Estimates, from a fitted model

# ML-estimated C11 [GPa]; ML-estimated coefficient of thermal expansion [10⁻⁶/K]; ML-estimated Debye temperature θ_D [kelvins]
AlDyCo3.99B0.01 [P6/mmm]: 189, 11.9, 365
Fe0.8958Pb0.0471O [Fm-3m]: 242, 12.1, 439
Rb2PtBr6: 20.5, 42.4, 124
Ag2BaO2: 92, 12.5, 202
Fe0.13Ga0.87: 146, 15.2, 341
Nb0.5La0.5TiV: 124, 7.3, 227
Nd3HoAu: 67, 13.1, 156
CsDy2NiCl9: 42.9, 23.7, 183
manganese disilicide: 332, 11.0, 729
KCd0.83Mn0.17F3: 105, 16.6, 313
Nb0.7Mo0.3: 305, 6.9, 324
Al0.8Co6.32Ni0.528W0.352: 241, 11.5, 438
Al3Sn: 96, 20.0, 299
Ta2.63Pt1.37: 400, 7.0, 288
LuNb6Sn6: 230, 9.3, 348
Mo3Sb3.4Te3.6: 162, 10.0, 267
La3V7O22: 104, 7.6, 335
Mg2O: 165, 18.2, 621
Rh2Se3: 188, 10.3, 302
KCoN2O7: 62, 28.5, 293
ZrGe0.564C0.376: 264, 8.2, 451
HoCo2Rh2C: 278, 10.0, 314
Ba3Y0.9Sc0.1B3O9: 119, 11.7, 389
Ba3CdAs2O9: 142, 12.3, 339